Output of a DFT surrogate for possibly hypothetical materials.

| Crystal | Space group | System | Functional | Surface energy [J/m²] |
|---|---|---|---|---|
| Hf3ZrN4 | Cmmm | (150) surface | ML-r2SCAN+rVV10 | 2.0 |
| ZnGa | No. 166 | (0001) face | ML-r2SCAN+D4 | 0.6 |
| NaNO3 | No. 62 | (201) face | ML-r2SCAN+rVV10 | 0.3 |
| Ca3NBr3 | No. 11 | (100) face | ML-DFT-r2SCAN | 0.2 |
| YAuRu2O6 | No. 14 | (100) face | ML-DFT-r2SCAN | 1.0 |
| Cu2Pd3Se4 | P21/c | (101) surface | ML-r2SCAN+rVV10 | 0.8 |
| Sr2InGe2 | No. 127 | (100) face | ML-DFT-r2SCAN | 0.7 |
| TlBa2TaO6 | No. 87 | (103) face | ML-DFT-r2SCAN | 1.1 |
| Ba4P2Te | No. 122 | (111) face | ML-r2SCAN+rVV10 | 0.7 |
| CuNiO2 | No. 141 | (001) face | ML-r2SCAN+U | 0.9 |
| Tm3Ni3Si8 | No. 67 | (201) face | ML-DFT-r2SCAN | 1.4 |
| Sr2SSi | C2221 | (110) surface | ML-DFT-r2SCAN | 0.6 |
| Sc2Pd2In | No. 15 | (31-1) face | ML-DFT-r2SCAN | 1.2 |
| Bi4GeS4 | No. 183 | (10-10) face | ML-DFT-r2SCAN | 0.3 |
| V2InC | No. 194 | (0001) face | ML-DFT-r2SCAN | 1.8 |
| TiThC2 | No. 166 | (10-11) face | ML-DFT-r2SCAN | 1.2 |